Machine-learning estimates, not calculations

crystal	symmetry	system	functional	remark	result
zinc-blende BAs	-	Si on B's site next to Ti on B's site	ML-predicted HSE06	shallow levels aren't counted	+1/0 charge-state transition energy above the VBM 1.75 eV
monoclinic HfO2	-	Cu_i-Li_i complex	ML-HSE06	shallow levels aren't counted	+2/0 ionization level above the VBM 4.52 eV
alpha-Al2O3	-	Ga_Al-S_O complex	ML-predicted HSE06	shallow levels aren't counted	ε(0/-2) referenced to the valence band edge 7.25 eV
bixbyite In2O3	-	Ca_In-Cu_In complex	ML-predicted HSE06	shallow levels aren't counted	E(-1/-2) − E_VBM 1.81 eV
c-Si	-	complex of interstitial vanadium and Pt on a lattice site	ML-HSE06	shallow levels aren't counted	charge-state transition level (0/−) referenced to the VBM 0.9 eV
wurtzite BeO	-	Cl in place of one O atom paired with Li replacing a Be atom	ML-predicted HSE06	shallow levels aren't counted	location of ε(0/-2) above the valence band edge 9.04 eV
β-Si3N4	-	Ga at a site normally held by Si directly beside the Ge_Si substitutional defect	ML-HSE06	shallow levels aren't counted	(0/-1) level measured from the valence band maximum 0.56 eV
InGaZnO4	P2/m	H at an interstitial site immediately neighbouring Sn at a site normally held by Zn, an ordered alloy	surrogate HSE06	shallow levels aren't counted	thermodynamic +3/+1 level above the valence band 2.68 eV
beta-Ga2O3	C2/m	single Li interstitial adjacent to Sn substituting for Ga	ML-HSE06	shallow levels aren't counted	transition level above valence band (+2/0) 4.13 eV
Si2N2O	Cmc21	F at an O site next to a Li atom occupying a Si site	estimated HSE06	shallow levels aren't counted	thermodynamic +1/0 level above the valence band 0.6 eV
wurtzite GaN	-	interstitial gallium beside a missing nitrogen atom	estimated HSE06	shallow levels aren't counted	E(0/-1) − E_VBM 3.17 eV
hexagonal La2O3	-	1NN complex of an interstitial N atom with substitutional Al on the La site	ML-estimated HSE06	shallow levels aren't counted	location of ε(+3/+2) above the valence band edge 1.66 eV